Machine-learning estimates, not calculations

| Compound | Symmetry | System | Method | Migration barrier [eV] |
|---|---|---|---|---|
| SiO2 | P3221 | H migration by the interstitial mechanism, α-quartz, charge -1 | estimated r2SCAN | 0.74 |
| anatase titanium(IV) oxide | - | interstitial palladium diffusion, q = +4 | ML-estimated r2SCAN | 1.57 |
| gallium(III) antimonide (GaSb) | - | interstitial germanium diffusion, q = +2 | ML-predicted r2SCAN | 1.14 |
| β-gallia | - | interstitial aluminum diffusion, q = +1 | ML-HSE06 | 1.27 |
| GaN | P63mc | H migration by the interstitial mechanism, wurtzite, charge -1 | estimated r2SCAN | 1.7 |
| gallium monoarsenide (GaAs) | - | diffusion of the Cl$_{As}$-Va$_{As}$ complex, q = +3 | estimated r2SCAN | 2.33 |
| ordered ferroelectric hafnium zirconate | - | interstitial calcium diffusion, q = +2 | ML-estimated HSE06 | 2.1 |
| 4H-carborundum | - | diffusion of the Fe$_{Si}$-Va$_{Si}$ complex, q = -2 | surrogate r2SCAN | 3.76 |
| fluorite-type nickel disilicide | - | diffusion of the K$_{Si}$-Va$_{Si}$ complex | ML-r2SCAN | 2.04 |
| zircon-type ZrSiO$_{4}$ | - | interstitial zinc diffusion, q = 0 | estimated HSE06 | 0.39 |
| wurtzite beryllium monoxide | - | interstitial chromium diffusion, q = +2 | estimated r2SCAN | 1.88 |
| ordered zinc-blende InGaAs$_{2}$ | - | interstitial hafnium diffusion, q = +2 | surrogate r2SCAN | 1.2 |
| rutile germanium oxide | - | diffusion of the Ba$_{Ge}$-Va$_{Ge}$ complex, q = -6 | ML-estimated r2SCAN | 2.67 |
| cuprite dicopper oxide | - | interstitial argon diffusion, q = 0 | estimated r2SCAN | 0.29 |
| θ-aluminium oxide | - | diffusion of the Cd$_{Al}$-Va$_{Al}$ complex, q = -3 | ML-estimated HSE06 | 2.58 |
| fluorite-type calcium difluoride | - | diffusion of the Sn$_{Ca}$-Va$_{Ca}$ complex, q = -2 | ML-predicted r2SCAN | 2.04 |
| garnet Y$_{3}$Al$_{5}$O$_{12}$ | - | interstitial carbon diffusion, q = +2 | ML-predicted r2SCAN | 1.18 |
| zircon-type hafnium(IV) silicate | - | interstitial tungsten diffusion, q = 0 | surrogate HSE06 | 1.22 |
| ZnTe | F-43m | As migration by the interstitial mechanism, zinc-blende, charge +1 | ML-estimated r2SCAN | 0.49 |
| bulk 2H-tungsten(IV) selenide | - | interstitial molybdenum diffusion, q = +1 | ML-predicted HSE06 | 1.36 |
| monoclinic zirconium oxide | - | interstitial gold diffusion, q = +2 | ML-estimated r2SCAN | 3.13 |
| SnO2 | P42/mnm | Mn migration by the interstitial mechanism, rutile, charge +1 | ML-predicted r2SCAN | 0.45 |
| Ge | Fd-3m | P migration by the interstitial mechanism, diamond-cubic, charge +1 | surrogate r2SCAN | 0.45 |
| Sc2O3 | Ia-3 | Cu migration by the interstitial mechanism, bixbyite, charge +1 | ML-estimated r2SCAN | 0.78 |